Machine-learning estimates, not calculations

compound  functional  remark  ideal work of separation (W_sep) [J m⁻²]
tetragonal Sn(101)/tetragonal CuGaSe2(103) interface  ML-r²SCAN+rVV10  this method failed a lab check: work of separation  0.95